Surrogate-model predictions (not first-principles results).

When KYGe2O6 [No. 15] is calculated with ML-r2SCAN meta-GGA, the isotopically pure average lattice thermal conductivity at 300 K (r2SCAN, BTE) is 3.6 W/m·K.

When Ba2Ge4Te3Se7 [F-43m] is calculated with ML-r2SCAN+rVV10, the formation energy is -0.77 eV/atom.

When arsenic diffusion via vacancies in Sr3Ga2As4 [No. 15] (ion charge: -3, path: the easiest) is calculated with ML-r2SCAN+rVV10 on a learned potential's paths, the migration energy is 0.87 eV.

When Ba3VTa2O9 [P1] is calculated with ML-r2SCAN meta-GGA, the predicted bandgap is 0.76 eV.

When a crystalline MoGa/a-Al2O3 stack is calculated with ML-r2SCAN meta-GGA (remark: a learned potential made the glass), the unrelaxed work of separation is 1.13 J m-2.

We ran ML-r2SCAN+rVV10 on the NbRh3(111)/lanthanum fluoride selenide (0001) interface, coincidence cell 4 (remark: this method failed a lab check) and found that its interface separation energy is 1.38 J m-2.

When palladium(001)/hafnium silicate (101) is calculated with ML-r2SCAN+rVV10 with HSE06 band edges, the ΦBn is 4.31 eV.

When ZnCr5O8 [No. 216] is calculated with ML-r2SCAN meta-GGA, the formation energy is -2.28 eV/atom.

When ScZr2N3 (10-12) [No. 164] is calculated with ML-r2SCAN meta-GGA, the work function is 2.03 eV.

When Co and Ge on each other's sites in CaCoGe [F222] (charge: 0) is calculated with ML-r2SCAN meta-GGA, the swap energy ΔE_swap for two nearby atoms is 1.66 eV.

When amorphous SiO2/HfO2 with an oxide layer of Cs, at 3.6×10¹⁴ cations/cm² is calculated with ML-r2SCAN meta-GGA (remark: a learned potential made the glass; this method failed a lab check; the HfO2 is largely crystalline), the threshold voltage shift is -2.185 V.

When the nickel monosilicide/3C-SiC(001) interface is calculated with ML-r2SCAN meta-GGA, the specific interface energy γi is 1.96 J m-2.